{"compound": "Sr2ZnSb2", "space_group": "Ibam", "method": "ML-r2SCAN+rVV10", "widest phonon gap [cm-1]": 0}
{"compound": "Cs₂Sn(IO₃)₆", "space_group": "No. 148", "method": "ML-DFT-r2SCAN", "widest phonon gap [cm-1]": 198}
{"compound": "CsSr₂TaO₅", "space_group": "No. 71", "method": "ML-DFT-r2SCAN", "widest phonon gap [cm-1]": 33}
{"compound": "Al3Si23Se3S39", "space_group": "Ibca", "method": "ML-DFT-r2SCAN", "widest phonon gap [cm-1]": 22}
{"compound": "Al₂Cu₃RuS₃O₃", "space_group": "No. 9", "method": "ML-r2SCAN+rVV10", "widest phonon gap [cm-1]": 46}
{"compound": "Sc₂(FPO₃)₃", "space_group": "No. 176", "method": "ML-DFT-r2SCAN", "widest phonon gap [cm-1]": 253}
{"compound": "Ba₂Mn₂OTe₂F₂", "space_group": "No. 139", "method": "ML-DFT-r2SCAN", "widest phonon gap [cm-1]": 10}
{"compound": "AuGeSiP3", "space_group": "Cm", "method": "ML-DFT-r2SCAN", "widest phonon gap [cm-1]": 33}
{"compound": "C₁₂H₁₄N₂S₆", "space_group": "No. 176", "method": "ML-r2SCAN+rVV10", "widest phonon gap [cm-1]": 1465}
{"compound": "Cr₃VO₆", "space_group": "No. 155", "method": "ML-DFT-r2SCAN", "widest phonon gap [cm-1]": 9}
{"compound": "Sr₃GeN₂", "space_group": "No. 11", "method": "ML-DFT-r2SCAN", "widest phonon gap [cm-1]": 95}
{"compound": "CaLaAlSiO₆", "space_group": "No. 216", "method": "ML-DFT-r2SCAN", "widest phonon gap [cm-1]": 46}
{"compound": "ZrRu", "space_group": "No. 221", "method": "ML-DFT-r2SCAN", "widest phonon gap [cm-1]": 0}
{"compound": "SiRhGa", "space_group": "No. 189", "method": "ML-DFT-r2SCAN", "widest phonon gap [cm-1]": 13}
{"compound": "ScMgAg₂", "space_group": "No. 225", "method": "ML-DFT-r2SCAN", "widest phonon gap [cm-1]": 29}
{"compound": "Ag2ZnP2S6", "space_group": "C2/c", "method": "ML-r2SCAN+rVV10", "widest phonon gap [cm-1]": 80}
{"compound": "MnGaGe", "space_group": "P4/nmm", "method": "ML-DFT-r2SCAN", "widest phonon gap [cm-1]": 0}
{"compound": "Ni₂BaO₂F₂", "space_group": "No. 139", "method": "ML-DFT-r2SCAN", "widest phonon gap [cm-1]": 8}
{"compound": "HfZnMoO₆", "space_group": "No. 102", "method": "ML-r2SCAN+U", "widest phonon gap [cm-1]": 43}
{"compound": "Sr₄Bi₆O₁₃", "space_group": "No. 38", "method": "ML-DFT-r2SCAN", "widest phonon gap [cm-1]": 22}
{"compound": "Ca₂B₂O₅", "space_group": "No. 14", "method": "ML-DFT-r2SCAN", "widest phonon gap [cm-1]": 193}
{"compound": "VAs₂", "space_group": "No. 191", "method": "ML-DFT-r2SCAN", "widest phonon gap [cm-1]": 2}
{"compound": "Sr₄AlNbO₈", "space_group": "No. 65", "method": "ML-r2SCAN+U", "widest phonon gap [cm-1]": 27}
{"compound": "Cd2O3Po", "space_group": "Pmn21", "method": "ML-r2SCAN+rVV10", "widest phonon gap [cm-1]": 40}